ML-r²SCAN+rVV10 predicts that CuHgInTe3 [Cc] has a mh* of 0.5 m0.
ML-r2SCAN gives BaVO2(AsO4) [P2_1/c, No. 14] a mh* of 6 m0.
ML-r²SCAN+rVV10 gives Ga3Nb2S11 [P2_1/c, No. 14] a mh* of 5 m0.
ML-r2SCAN gives Np2H2TeS [P-3m1, No. 164] a mh* of 5 m0.
ML-r²SCAN+rVV10 gives C16H18Cl2N2O10Pd [P-1, No. 2] a mh* of 15 m0.
ML-r²SCAN+U gives SnMo(BO3)2 [R-3, No. 148] a mh* of 2.9 m0.
ML-r²SCAN+rVV10 predicts that AgTl2PaSe4 [P1, No. 1] has a mh* of 0.9 m0.
ML-r²SCAN+rVV10 predicts that ordered Hf0.5Zr0.5Te0.5S2.5 [Pm, No. 6] has a mh* of 0.6 m0.
ML-r²SCAN+rVV10 predicts that C14H18Cl2N6O6 [P1, No. 1] has a mh* of 10 m0.
ML-r²SCAN+rVV10 gives HgBe3O4 [P1, No. 1] a mh* of 2.0 m0.
ML-r²SCAN+U gives LaMoRuF9 [P6_3/m, No. 176] a mh* of 27 m0.
ML-r2SCAN predicts that Sr12Be8Si7CN24 [R-3, No. 148] has a mh* of 2.5 m0.
ML-r²SCAN+rVV10 gives YAtCl2 [C2/m] a mh* of 1.5 m0.
ML-r²SCAN+rVV10 gives CsPrHgSe3 [Cmcm, No. 63] a mh* of 0.8 m0.
ML-r2SCAN predicts that Ca5Mg3Ag10F26 [Cc, No. 9] has a mh* of 24 m0.
ML-r2SCAN gives AgGa(SeO3)2 [Pnma, No. 62] a mh* of 6 m0.
ML-r2SCAN predicts that LaBiCu2S2Se2 [P4mm, No. 99] has a mh* of 1.4 m0.
ML-r²SCAN+rVV10 gives HfTi3Cu2Ru4S14 [Pnma] a mh* of 1.7 m0.
ML-r²SCAN+rVV10 predicts that C9H9LiO2 [P-1, No. 2] has a mh* of 8 m0.
ML-r²SCAN+U gives CuMn2(PO4)3 [C2, No. 5] a mh* of 4 m0.
ML-r²SCAN+U+rVV10 predicts that CoTeO4 [P2/m] has a mh* of 4 m0.
ML-r²SCAN+rVV10 predicts that Cs2ZrTeS2 [Cmcm, No. 63] has a mh* of 0.7 m0.
ML-r²SCAN+rVV10 predicts that C20H24Ti2I4N2O4 [P-1, No. 2] has a mh* of 13 m0.
ML-r2SCAN predicts that Sr4Ca5As3F35 [Cm, No. 8] has a mh* of 18 m0.